Surrogate-model predictions

compound  functional  remark  interface separation energy [J/m2]
film of tetragonal CuAlSe₂(101) on monoclinic SrBi₂O₄(100)  surrogate r²SCAN+rVV10  -  0.51
film of tetragonal WSi₂(101) on tetragonal InGaAs₂(100) [zincblende (110)]  surrogate r²SCAN+rVV10  this method failed a lab check: work of separation  1.47
film of cubic Pd₃Sn(111) on trigonal AlPO₄(0001)  surrogate r²SCAN+rVV10  this method failed a lab check: work of separation  1.17
Cmcm ZrSi2(021) on P63/mmc Er(10-10)  surrogate r²SCAN+rVV10  -  3.18
film of anti-ThCr2Si2-type Gd₂BiO₂(001) on tetragonal BaSrTi₂O₆(110) [perovskite (100)]  surrogate r²SCAN+rVV10  this method failed a lab check: work of separation  3
Fm-3m Cu(111) on P4/nmm NdOCl(001)  surrogate r²SCAN+rVV10  this method failed a lab check: work of separation  0.39
film of cubic CaTe(100) on cubic SrF₂(110)  surrogate r²SCAN+rVV10  -  0.45
film of hexagonal Y₅Ge₃(10-10) on tetragonal Sn(101)  surrogate r²SCAN+rVV10  -  2.23